A fitted model's guesses for possibly hypothetical materials (not calculations):

According to ML-r2SCAN+rVV10, Si2TiIn (Fm-3m) has a shear modulus G of 35.5 GPa.